Task: estimate the ML-r2SCAN result for In4P4SZn (R3m, no. 160) (at T = 300 K).
Answer: isotopically pure κph 12.8 W/mK